Machine-learning estimates, not calculations

Within ML-estimated HSE06, the complex formed by a vanadium interstitial and an O interstitial in o-HfO2 (Pca21, orthorhombic) is found to have an E_bind (O(i)^{-2} + vanadium(i)^{0} ⇌ (O(i)–vanadium(i))^{-2}, positive = bound) of 0.4 eV. Within ML-HSE06, a complex of a Br_Si substitution and a N_Si substitution in 4H-SiC (P63mc) is found to have a binding energy with pair and constituents neutral of 1.45 eV.